Surrogate-model predictions (not first-principles results):

Zr₄Ag₆Sr (#148) | ML-r2SCAN | sunlight absorbed by an opaque piece 42 %
Sc₄BaS₅ (#12) | ML-r2SCAN+rVV10 | sunlight absorbed by an opaque piece 43 %
CrNb3S6 (P6322) | ML-r2SCAN | sunlight absorbed by an opaque piece 62 %
CoMg₂La₂ (#123) | ML-r2SCAN | sunlight absorbed by an opaque piece 37 %
Ca2Pd4Al3Sn (P-4m2) | ML-r2SCAN | sunlight absorbed by an opaque piece 27 %
Ga12Ge8Pd5Rh5 (F-43m) | ML-r2SCAN | sunlight absorbed by an opaque piece 41 %
Co₂ThSB (#107) | ML-r2SCAN | sunlight absorbed by an opaque piece 48 %
SrRhCuGa2 (I-4m2) | ML-r2SCAN | sunlight absorbed by an opaque piece 35 %
Al₄RuLa (#97) | ML-r2SCAN | sunlight absorbed by an opaque piece 45 %
Ca₂EuAs₂ (#139) | ML-r2SCAN | sunlight absorbed by an opaque piece 74 %
Co₁₁TiZr (#44) | ML-r2SCAN | sunlight absorbed by an opaque piece 36 %
Ba4Mg2Co4Ge2Rh7 (C2/m) | ML-r2SCAN | sunlight absorbed by an opaque piece 46 %
Bi₃In₅ (#140) | ML-r2SCAN | sunlight absorbed by an opaque piece 19 %
Zn₂LaBa₂ (#127) | ML-r2SCAN | sunlight absorbed by an opaque piece 38 %
BiAu₂Sr₂ (#71) | ML-r2SCAN+rVV10 | sunlight absorbed by an opaque piece 47 %
Ga₂PtPdRh (#129) | ML-r2SCAN | sunlight absorbed by an opaque piece 40 %
Zr₄YP₅ (#71) | ML-r2SCAN | sunlight absorbed by an opaque piece 45 %
K₂H (#164) | ML-r2SCAN | sunlight absorbed by an opaque piece 50 %
Zn₂₀AlK₃Ge₇ (#1) | ML-r2SCAN | sunlight absorbed by an opaque piece 39 %
Sr6Mg2O (Fm-3m) | ML-r2SCAN | sunlight absorbed by an opaque piece 39 %
Pd₄AgZn₄Mg₅ (#123) | ML-r2SCAN | sunlight absorbed by an opaque piece 20 %
CuScP (#216) | ML-r2SCAN | sunlight absorbed by an opaque piece 56 %
SrCa2Au3 (P4/mmm) | ML-r2SCAN | sunlight absorbed by an opaque piece 33 %
Mo4In3Ir (Pmmm) | ML-r2SCAN | sunlight absorbed by an opaque piece 41 %